These calculated values have been blurred a little, so none is exact

compound, symmetry, system, functional, remark, result
m-zirconia, -, O-site C next to Zr-site Sc, approximate HSE06, -, complex binding energy for C_O²⁻ + Sc_Zr⁻ -> (C_O–Sc_Zr)³⁻ (isolated defects minus complex) -0.62 eV
4H-SiC, P63mc, C on Si's site next to N on C's site, approximate HSE06, -, complex binding energy for C_Si⁰ + N_C⁺ + e⁻ -> (C_Si–N_C)⁰ (isolated defects minus complex) 1.19 eV
diamond-cubic germanium, -, substitutional Sb impurity next to interstitial F, approximate HSE06, -, complex binding energy for neutral defects (isolated defects minus complex) 1.16 eV
corundum (alumina), -, Al-site La next to Al-site Zn, approximate HSE06, -, trap depth Ec − Et (+/0) 7.15 eV
monoclinic HfO2, P21/c, In on Hf's site next to Sr on Hf's site, approximate HSE06, the host may rearrange around In_Hf–Sr_Hf(0); the host may rearrange around Sr_Hf(0), complex binding energy for neutral defects (isolated defects minus complex) 1.12 eV
bixbyite indium oxide, -, In-site Hf next to In-site Sn, approximate HSE06, -, complex binding energy for Hf_In⁺ + Sn_In⁺ -> (Hf_In–Sn_In)²⁺ (isolated defects minus complex) -0.46 eV
wurtzite gallium nitride, -, N vacancy defect, approximate HSE06, -, trap level Et − Ev (+/0) 3.59 eV
cubic gallium arsenide, -, Ga-site B next to an As vacancy defect, approximate HSE06, B_Ga–v_As can rearrange into a lower defect; v_As can rearrange into a lower defect, complex binding energy for neutral defects (isolated defects minus complex) 0.06 eV
MgO, Fm-3m, B on Mg's site next to Ga on Mg's site, approximate HSE06, -, complex binding energy for B_Mg⁺ + Ga_Mg⁺ -> (B_Mg–Ga_Mg)²⁺ (isolated defects minus complex) -0.04 eV
α-quartz silica, "P3₂21, trigonal", Si-site B next to Si-site Sn, approximate HSE06, -, complex binding energy for Fermi energy at mid-gap (isolated defects minus complex) 0.3 eV
beta-gallium oxide, -, native O interstitial next to a native O interstitial, approximate HSE06, -, complex binding energy for neutral defects (isolated defects minus complex) 0.17 eV
diamond cubic Si, Fd-3m, Au on Si's site next to interstitial Mn, approximate HSE06, -, complex binding energy for Au_Si⁻ + Mnᵢ⁺ -> (Au_Si–Mnᵢ)⁰ (isolated defects minus complex) 1.61 eV